formula & space group & theory & remark & result \\
\hline
SrMg₃Hg₈O₁₂ & P2₁/c & ML-r2SCAN & without LO-TO splitting & top optical phonon 673 cm-1 \\
interface of CdSe₁₋ₓTeₓ (x = 0.875) with Hg₀.₃₁₂₅Cd₀.₄₃₇₅Mg₀.₂₅Te, coherently strained to (001)-oriented CdTe & - & ML-HSE06+SOC & this method failed a lab check & hole barrier from the first layer into the second -0.05 eV \\
silver pyrosulfate & C2/c & ML-r2SCAN+rVV10 & - & energy of formation -1.11 eV/atom \\
amorphous Ca0.7Ge0.3O1.3 on 4H-SiC & - & ML-r2SCAN with hybrid band edges & a learned potential made the glass; this method failed a lab check & electron barrier -0.25 eV \\